Estimates from a network trained on simulations for materials that may not exist:

crystal & symmetry & system & functional & remark & result \\
\hline
TaSi & Pmm2 & - & ML-r²SCAN & - & average phonon frequency 244 cm-1 \\
Hf3SnO8 & P-1 & interstitial Hf & ML-r²SCAN with HSE06 band edges & further charges may be stable & (0/−1) thermodynamic transition level below the conduction band edge 0.68 eV \\